Estimates, from a fitted model

# ML-estimated Debye θ [K]; ML-estimated tensile modulus [GPa]; ML-estimated temperature of fusion [K]; ML-estimated shear modulus [GPa]; ML-estimated highest phonon frequency [cm⁻¹]
As2 F12 Ni1 = 260 32.7 480 13.6 768
Co2.95Ni0.05O4 = 520 199 1845 75 662
AlSr0.3Ca0.7NiO4 = 532 189 1716 74 769
As3 Sr1 Zn5 = 260 74 1230 29.5 222
Ag3 Ba3 Ho1 Sb4 = 207 68 1499 27.1 171
Cu1 K3 S2 (I41/a) = 217 24.9 1021 9.4 358
Ba0.801Ge0.089Ir4S12 (Im-3) = 319 135 1466 55 450
Al8 Ce1 Cu4 = 437 166 1352 65 388
YZnAl = 372 132 1389 54 287
Co1 Mg1 Pd1 = 309 118 1292 42.8 292
Ca2 Ga4 Ge1 Pt3 Y1 = 243 92 1413 33.6 241
La4FeGa10.54Si1.46 = 308 118 1324 45.9 293
K4Pb23 (Pm-3n) = 108 28.1 590 10.2 118
Er1 Ga9 Ni3 = 352 143 1104 56 277
Ga1.4V0.6Mn2 (Fm-3m) = 408 173 1433 69 284
As2 Mn1 Tc2 = 344 197 1523 77 311
SrSe2Pb = 205 65 1490 25.8 139
As1 Ba1 F1 Ni1 = 258 76 1374 29.7 279
V1 Yb1 (P21) = 180 57 1163 22.9 200
Ho1 S1 Te1 = 219 73 1616 28.8 298
Hf1 Ti2 Zn4 = 331 158 1387 61 287
Eu0.4La0.6N = 341 155 1997 62 471
In12Mn4.13Pb0.87 = 211 76 809 29.0 181
Sn0.77Ga0.23Te = 190 52 879 19.0 99.4
Te2AlBr = 148 22.4 770 8.8 375
Ni2 Pr1 Sb2 = 267 114 1635 41.6 234
Mn1.13Ga0.78Si0.22 = 405 164 1285 65 359
Au2 Ga2 La1 = 206 83 1346 29.2 190
Ru0.89Os0.08Ir0.0276Ni0.0024As2 = 443 252 1515 106 323
Gd1 Ge2 Os2 = 272 172 2090 67 285
Ni1 S1 Si1 = 516 194 1340 77 455
Ga1 Hf3 = 262 155 1981 59 202